Estimated by a model fitted to DFT

At the ML-estimated HSE06 level, a complex of a vacancy on the N sublattice and Cl substituting for N at nearest-neighbour separation in wurtzite GaN (remark: shallow levels aren't counted) shows a +1/0 level relative to the VBM of 3.13 eV.
At the ML-estimated HSE06 level, a single Mo atom replacing Al directly beside interstitial Al in wurtzite AlN (remark: shallow levels aren't counted) shows a ε(+1/0) above the valence band maximum of 4.02 eV.
According to surrogate HSE06, a complex of a single S atom replacing O and one P atom in place of a host Hf atom at nearest-neighbour separation in ferroelectric orthorhombic HfO2 (remark: shallow levels aren't counted) has a (-1/-3) level measured from the valence band maximum of 5.12 eV.
According to estimated HSE06, the first-neighbour pair formed by the Fe_Si substitutional defect and a vacant Si site in α-quartz SiO2 (remark: shallow levels aren't counted) has a +1/0 level relative to the VBM of 1.1 eV.
At the estimated HSE06 level, As in place of one Ti atom paired with F on the O site in tetragonal SrTiO3 (remark: shallow levels aren't counted) shows a transition level above valence band (+2/0) of 2.88 eV.
At the ML-predicted HSE06 level, Be at a Zr site paired with a Be atom occupying a Zr site in m-ZrO2 (remark: shallow levels aren't counted) shows a thermodynamic charge transition level (+1/0) from the valence band of 0.52 eV.
At the estimated HSE06 level, a Ca atom occupying a Ge site paired with Y at a Ge site in rutile GeO2 (remark: shallow levels aren't counted) shows a ε(+2/+1) − E_V of 0.01 eV.
According to estimated HSE06, the 1NN complex of N at a site normally held by S with a single Si atom replacing Mo in bulk 2H-MoS2 (remark: shallow levels aren't counted) has a 0/-1 level relative to the VBM of 0.21 eV.